Approximate values from a learned model for real and hypothetical materials:

According to ML-r2SCAN+rVV10, the (011) surface plane of In2F4 in P2_1/c, No. 14 has an ionisation energy of 5.8 eV.